ML-r²SCAN gives the interface between CrTa and HfSiO<sub>4</sub> (remark: a learned potential made the glass) a work of adhesion W<sub>ad</sub> for rigid separation of 2.09 J m-2.
ML-r²SCAN gives the interface between crystalline NbAlC<sub>2</sub> and Al<sub>2</sub>O<sub>3</sub>, with 4.5 O/nm² at the interface (remark: a learned potential made the glass) a work of adhesion W<sub>ad</sub> for rigid separation of 2.63 J m-2.
ML-r²SCAN gives the interface between Ca<sub>3</sub>Pt and HfSiO<sub>4</sub> (remark: a learned potential made the glass) a work of adhesion W<sub>ad</sub> for rigid separation of 2.35 J m-2.
ML-r²SCAN predicts that crystalline Hf3MoN4 on amorphous Al2O3 with 7 O/nm² between them (remark: a learned potential made the glass) has a work of adhesion W<sub>ad</sub> for rigid separation of 4.35 J m-2.
ML-r²SCAN predicts that the interface between Ta<sub>3</sub>Cd and Al<sub>2</sub>O<sub>3</sub> (remark: a learned potential made the glass) has a work of adhesion W<sub>ad</sub> for rigid separation of 1.37 J m-2.
ML-r²SCAN gives the interface between crystalline HfAlCd<sub>2</sub> and Al<sub>2</sub>O<sub>3</sub>, with 7 O/nm² at the interface (remark: a learned potential made the glass) a work of adhesion W<sub>ad</sub> for rigid separation of 3.02 J m-2.
ML-r²SCAN predicts that Pb3Be on amorphous SiO2 (remark: a learned potential made the glass) has a work of adhesion W<sub>ad</sub> for rigid separation of 0.11 J m-2.
ML-r²SCAN predicts that the interface between crystalline TaTiC<sub>2</sub> and Al<sub>2</sub>O<sub>3</sub> (remark: a learned potential made the glass) has a work of adhesion W<sub>ad</sub> for rigid separation of 1.22 J m-2.
ML-r²SCAN predicts that the interface between ZnSi and HfSiO<sub>4</sub>, with 4.5 O/nm² at the interface (remark: a learned potential made the glass) has a work of adhesion W<sub>ad</sub> for rigid separation of 1.84 J m-2.
ML-r²SCAN gives the interface between crystalline Mn<sub>3</sub>RuC<sub>4</sub> and Al<sub>2</sub>O<sub>3</sub> (remark: a learned potential made the glass) a work of adhesion W<sub>ad</sub> for rigid separation of 1.02 J m-2.
ML-r²SCAN gives Cu3Ta on amorphous Al2O3 (remark: a learned potential made the glass) a work of adhesion W<sub>ad</sub> for rigid separation of 1.23 J m-2.
ML-r²SCAN gives the interface between Hf<sub>3</sub>Sb and Al<sub>2</sub>O<sub>3</sub>, with 7 O/nm² at the interface (remark: a learned potential made the glass) a work of adhesion W<sub>ad</sub> for rigid separation of 2.64 J m-2.
ML-r²SCAN predicts that the interface between Y<sub>3</sub>Au and HfO<sub>2</sub>, with 7 O/nm² at the interface (remark: a learned potential made the glass) has a work of adhesion W<sub>ad</sub> for rigid separation of 3.73 J m-2.
ML-r²SCAN predicts that the interface between crystalline Nb<sub>3</sub>HfC<sub>4</sub> and ZrO<sub>2</sub> (remark: a learned potential made the glass) has a work of adhesion W<sub>ad</sub> for rigid separation of 1.91 J m-2.
ML-r²SCAN predicts that the interface between In<sub>3</sub>Mn and HfO<sub>2</sub>, with 2 O/nm² at the interface (remark: a learned potential made the glass) has a work of adhesion W<sub>ad</sub> for rigid separation of 1.48 J m-2.
ML-r²SCAN predicts that the interface between Cr<sub>3</sub>Ti and SiO<sub>2</sub> (remark: a learned potential made the glass) has a work of adhesion W<sub>ad</sub> for rigid separation of 2.38 J m-2.
ML-r²SCAN predicts that the interface between crystalline Tc and HfO<sub>2</sub>, with 7 O/nm² at the interface (remark: a learned potential made the glass) has a work of adhesion W<sub>ad</sub> for rigid separation of 2.21 J m-2.
ML-r²SCAN predicts that Ga3Co on amorphous ZrO2 (remark: a learned potential made the glass) has a work of adhesion W<sub>ad</sub> for rigid separation of 0.77 J m-2.
ML-r²SCAN predicts that RuZr on amorphous HfO2 with 7 O/nm² between them (remark: a learned potential made the glass) has a work of adhesion W<sub>ad</sub> for rigid separation of 3.47 J m-2.
ML-r²SCAN predicts that Tc on amorphous HfSiO4 (remark: a learned potential made the glass) has a work of adhesion W<sub>ad</sub> for rigid separation of 1.58 J m-2.
ML-r²SCAN predicts that the interface between C<sub>3</sub>Si and HfO<sub>2</sub> (remark: a learned potential made the glass) has a work of adhesion W<sub>ad</sub> for rigid separation of 2.24 J m-2.
ML-r²SCAN predicts that MgIr on amorphous HfSiO4 (remark: a learned potential made the glass) has a work of adhesion W<sub>ad</sub> for rigid separation of 1.70 J m-2.
ML-r²SCAN predicts that the interface between Bi<sub>3</sub>Pd and HfO<sub>2</sub>, with 7 O/nm² at the interface (remark: a learned potential made the glass) has a work of adhesion W<sub>ad</sub> for rigid separation of 2.41 J m-2.
ML-r²SCAN predicts that the interface between PtSr and SiO<sub>2</sub> (remark: a learned potential made the glass) has a work of adhesion W<sub>ad</sub> for rigid separation of 1.69 J m-2.
ML-r²SCAN gives the interface between crystalline Nb<sub>3</sub>AlN<sub>4</sub> and HfO<sub>2</sub> (remark: a learned potential made the glass) a work of adhesion W<sub>ad</sub> for rigid separation of 2.37 J m-2.
ML-r²SCAN gives the interface between V<sub>3</sub>Pt and ZrO<sub>2</sub> (remark: a learned potential made the glass) a work of adhesion W<sub>ad</sub> for rigid separation of 3.38 J m-2.
ML-r²SCAN predicts that the interface between crystalline MoZrN<sub>2</sub> and ZrO<sub>2</sub>, with 2 O/nm² at the interface (remark: a learned potential made the glass) has a work of adhesion W<sub>ad</sub> for rigid separation of 4.41 J m-2.
ML-r²SCAN predicts that the interface between crystalline HfTa and ZrO<sub>2</sub> (remark: a learned potential made the glass) has a work of adhesion W<sub>ad</sub> for rigid separation of 4.24 J m-2.
ML-r²SCAN predicts that the interface between crystalline NbTaN<sub>2</sub> and HfO<sub>2</sub> (remark: a learned potential made the glass) has a work of adhesion W<sub>ad</sub> for rigid separation of 1.46 J m-2.
ML-r²SCAN predicts that largely disordered CrAl on amorphous Al2O3 with 4.5 O/nm² between them (remark: a learned potential made the glass) has a work of adhesion W<sub>ad</sub> for rigid separation of 2.37 J m-2.
ML-r²SCAN predicts that the interface between V<sub>3</sub>Ga and Al<sub>2</sub>O<sub>3</sub> (remark: a learned potential made the glass) has a work of adhesion W<sub>ad</sub> for rigid separation of 1.54 J m-2.
ML-r²SCAN predicts that the interface between crystalline Hf<sub>3</sub>Al and HfO<sub>2</sub>, with 4.5 O/nm² at the interface (remark: a learned potential made the glass) has a work of adhesion W<sub>ad</sub> for rigid separation of 3.50 J m-2.